The following values are all machine-learning estimates of the named functional's results, rather than calculations or measurements. Some random noise has been added.

At the ML-predicted HSE06 level, the defect-defect binding energy for 3C-SiC containing substitutional Ga on the Si site and an interstitial Cl atom as nearest neighbours (remark: all defects neutral) is about 1.29 eV.
Question: For the Cu(001)/WC-ended W2C(110) (ζ-Fe2N structure) stack with Cl at 3/4 monolayer coverage between the layers (remark: this method has passed no lab check, and failed one on pairs that react), what is the film-substrate work of separation (including relaxation, with the impurity remaining on the surface where it is more stable) in ML-predicted r2SCAN+rVV10? Answer: 1.9 J/m2.
Density functional theory with ML-predicted HSE06 puts the pair binding energy (energy of the isolated neutral defects minus that of the neutral pair) for one B atom in place of a host Ge atom and the Pt_Ge substitutional defect in adjacent positions in the SiGe (F-43m) lattice at -0.1 eV.
The short answer is that the ML-predicted r2SCAN segregation energy (energy change on moving the dopant from inside the semiconductor to its most stable interface site) for an interface between IrSn and Si(001) containing a substitutional In atom (remark: an idealized interface) is -1.1 eV.
Turning to Pb(001) deposited over 10.7 atoms/nm² of C on LaB6(111) (calcium hexaboride structure) (remark: this method has passed no lab check, and failed one on pairs that react), the ML-predicted r2SCAN+rVV10 work of separation amounts to 0.91 J/m².
The predicted defect-pair binding energy for the 1NN complex of one Cr atom in an interstitial position with substitutional vanadium in Ge (Fd-3m) (remark: all defects neutral), using ML-predicted HSE06, is about 2.1 eV.
In the ML-predicted HSE06 description of a defect pair in TiO2 (P42/mnm) with Bi on the O sublattice next to the Sb_Ti substitutional defect, the neutral-state binding energy is about 3.2 eV.
Within ML-predicted r2SCAN+rVV10, the impurity-modified work of separation for In(101) on C-ended WC(0001) (tungsten carbide structure) with H at a coverage of 1 ML trapped beneath the film (remark: this method has passed no lab check, and failed one on pairs that react) comes to about 0.8 J/m2.
Note on ε-TaN-type TaN(10-11) coated with Y(0001), with 5.0e14 N atoms per square centimetre at the boundary (remark: this method has passed no lab check, and failed one on pairs that react): relaxed work of separation (impurity left on the energetically preferred surface) with ML-predicted r2SCAN+rVV10 is 2.9 J/m2.
Property: dopant segregation energy; system: an extra Al atom between lattice sites at the plane of contact between LaSn3 (relaxed from COD 5910073) and Si(001) (remark: an idealized interface); ML-predicted r2SCAN value: about -2.0 eV.
Next is Ge with a single Ti interstitial sitting right next to one Mo atom in an interstitial position, where ML-predicted HSE06 puts the neutral-state binding energy at about 1.5 eV.
